To the reader: each result here is what a machine-learned model estimates the named functional would give, not a calculation or measurement. Some random noise has been added.

Our estimated r²SCAN+rVV10 estimate of the relaxed work of separation (impurity left on the energetically preferred surface) for an interface holding an amount of N equivalent to 2.50 ML between K(110) and YB6(111) (remark: this method has passed no lab check, and failed one on pairs that react) is about 1.78 J/m².
According to estimated HSE06, the binding energy Eb (neutral defects, positive if bound) for a silver–lanthanum defect pair (Ag(W)–La(W)) in 2H-tungsten(IV) selenide equals 0.90 eV.
For the incremental interstitial binding energy for one Fe atom in an interstitial position trapped by a vacancy decorated with four B on adjacent substitutional sites in Si (remark: all defects neutral), the estimated HSE06 value is 1.8 eV.
The estimated r2SCAN data give the relaxed adhesion energy (work per area to split the interface, minimized over which surface keeps the impurity) for the Cu(111)/TiO2-terminated SrTiO3(001) interface with 11.9 atoms of Mn per square nanometre (remark: not checked against measurements) as 2.4 J/m².
